Estimated by a model fitted to DFT

| crystal | space group | system | method | remark | result |
|---|---|---|---|---|---|
| Si-I | - | Ag_Si-Bi_Si complex | surrogate HSE06 | shallow levels aren't counted | transition level below conduction band (0/-1) 0.4 eV |
| polar orthorhombic HfO2 | - | first-neighbour pair formed by the W-on-Hf substitution and the Zr_Hf substitutional defect | ML-estimated HSE06 | shallow levels aren't counted | transition level below conduction band (-4/-6) 0.22 eV |
| zinc-blende BAs | - | O on As's site next to Sr on B's site | surrogate HSE06 | shallow levels aren't counted | +1/0 level below the conduction band minimum 1.46 eV |
| bulk 2H-WSe2 | - | As replacing a W atom paired with substitutional Nb on the W sublattice | ML-HSE06 | shallow levels aren't counted | CBM-referenced depth of ε(-1/-2) 0.7 eV |
| 4H-SiC | P63mc | 1NN complex of a vacancy left by a missing C atom with the Si-on-C substitution | surrogate HSE06 | shallow levels aren't counted | energy of the +1/0 transition below the conduction band bottom 1.62 eV |
| hafnon (HfSiO4) | - | Al on the Hf sublattice with Ag substituting for Hf as its nearest neighbour | surrogate HSE06 | shallow levels aren't counted | CBM-referenced depth of ε(0/-1) 6.49 eV |
| cubic GaAs | - | Se_As-V_As complex | estimated HSE06 | shallow levels aren't counted | +2/0 transition level relative to the CBM (downward) 0.87 eV |
| monoclinic ZrO2 | - | Ga_O substitution next to P in place of one Zr atom | estimated HSE06 | shallow levels aren't counted | +2/+1 level below the conduction band minimum 2.28 eV |
| Hf0.5Zr0.5O2 in hafnia's polar orthorhombic form, with Hf and Zr in alternate (001) planes | - | silicon on the zirconium site next to tantalum substituting for zirconium | ML-predicted HSE06 | shallow levels aren't counted | ε(+2/+1) measured down from the conduction band edge 4.77 eV |
| alpha-Al2O3 | R-3c | Al monovacancy and a single C atom replacing O on neighbouring sites | ML-HSE06 | shallow levels aren't counted | ε(+5/+3) measured down from the conduction band edge 6.99 eV |
| bixbyite Sc2O3 | - | C_Sc-Mn_i pair | ML-HSE06 | shallow levels aren't counted | energy of the -1/-2 transition below the conduction band bottom 1.33 eV |
| wurtzite ZnO | P63mc | Ga_O substitutional defect immediately neighbouring substitutional In on the Zn site | surrogate HSE06 | shallow levels aren't counted | charge transition level (+2/0) below the conduction band minimum 1.33 eV |